Neural-network predictions (not first-principles results)

At the ML-r²SCAN+U level, LiCrO2 (space group R-3m) shows a vibrational free energy (50 K) of 74.9 meV/atom.
According to ML-DFT-r2SCAN, Cu2 O5 Sr3 (space group No. 71) has a vibrational free energy (50 K) of 49.4 meV/atom.
According to ML-DFT-r2SCAN, Nb21 Rh11 (space group No. 123) has a vibrational free energy (50 K) of 29.0 meV/atom.
According to ML-DFT-r2SCAN, O12 Te1 Y6 (space group No. 23) has a vibrational free energy (50 K) of 63.8 meV/atom.
At the ML-DFT-r2SCAN level, Cr1 Mn1 O8 Rb3 (space group No. 160) shows a vibrational free energy (50 K) of 62.8 meV/atom.
According to ML-r²SCAN+rVV10, Ca1 O1 Sn1 Te1 (space group No. 62) has a vibrational free energy (50 K) of 33.9 meV/atom.
According to ML-r²SCAN+rVV10, Cr4 Nb3 S12 Se4 Ta1 (space group No. 54) has a vibrational free energy (50 K) of 44.0 meV/atom.
According to ML-DFT-r2SCAN, Ca3PdAg2 (space group Cmmm) has a vibrational free energy (50 K) of 19.3 meV/atom.
At the ML-DFT-r2SCAN level, Ca1 Ir2 Te2 (space group No. 154) shows a vibrational free energy (50 K) of 23.6 meV/atom.
At the ML-DFT-r2SCAN level, F6 Li2 Sn1 (space group No. 150) shows a vibrational free energy (50 K) of 56.1 meV/atom.
According to ML-DFT-r2SCAN, Co1 Hf3 Se6 (space group No. 148) has a vibrational free energy (50 K) of 25.6 meV/atom.
At the ML-DFT-r2SCAN level, AgMg2InSe4 (space group Cm) shows a vibrational free energy (50 K) of 26.8 meV/atom.
At the ML-DFT-r2SCAN level, SnMoN2 (space group Pbcm) shows a vibrational free energy (50 K) of 67.1 meV/atom.
At the ML-DFT-r2SCAN level, Ba2 Cl1 Na1 O6 (space group No. 225) shows a vibrational free energy (50 K) of 64.8 meV/atom.
At the ML-DFT-r2SCAN level, Cl4 F2 K2 Nb1 (space group No. 12) shows a vibrational free energy (50 K) of 31.1 meV/atom.
At the ML-DFT-r2SCAN level, F7 Rb1 Yb1 (space group No. 205) shows a vibrational free energy (50 K) of 41.2 meV/atom.
According to ML-r²SCAN+U, Ca1 O6 Si2 Zn1 (space group No. 15) has a vibrational free energy (50 K) of 85.5 meV/atom.
At the ML-r²SCAN+rVV10 level, Se6 Zr5 (space group No. 164) shows a vibrational free energy (50 K) of 28.7 meV/atom.
According to ML-DFT-r2SCAN, H3 Li3 O6 Te1 (space group No. 3) has a vibrational free energy (50 K) of 129.4 meV/atom.
At the ML-DFT-r2SCAN level, Ge1 Hf1 O6 Sn1 (space group No. 33) shows a vibrational free energy (50 K) of 73.1 meV/atom.
At the ML-r²SCAN+rVV10 level, Ba1 Sc1 Te4 Y1 (space group No. 10) shows a vibrational free energy (50 K) of 19.1 meV/atom.
At the ML-r²SCAN+rVV10 level, Cl2 Gd2 Ge1 (space group No. 12) shows a vibrational free energy (50 K) of 25.3 meV/atom.
At the ML-DFT-r2SCAN level, B3 Na1 O9 Sr4 (space group No. 40) shows a vibrational free energy (50 K) of 82.1 meV/atom.
According to ML-DFT-r2SCAN, Se1 Sm2 Te2 (space group No. 139) has a vibrational free energy (50 K) of 17.8 meV/atom.
According to ML-DFT-r2SCAN, Ba3 O22 Th12 Y3 (space group No. 99) has a vibrational free energy (50 K) of 45.1 meV/atom.
At the ML-r²SCAN+rVV10 level, H3PO4 (space group P21/c) shows a vibrational free energy (50 K) of 172.6 meV/atom.
According to ML-DFT-r2SCAN, YPt5Al2 (space group I4/mmm) has a vibrational free energy (50 K) of 29.5 meV/atom.
At the ML-DFT-r2SCAN level, B1 Eu1 N2 (space group No. 167) shows a vibrational free energy (50 K) of 92.7 meV/atom.
According to ML-DFT-r2SCAN, Mg3SeO6 (space group R-3) has a vibrational free energy (50 K) of 79.3 meV/atom.
According to ML-DFT-r2SCAN, Ca2 Cu3 P4 (space group No. 72) has a vibrational free energy (50 K) of 37.6 meV/atom.
According to ML-DFT-r2SCAN, HfTi2O6 (space group P321) has a vibrational free energy (50 K) of 71.1 meV/atom.
According to ML-DFT-r2SCAN, O12 Si1 V5 (space group No. 10) has a vibrational free energy (50 K) of 80.1 meV/atom.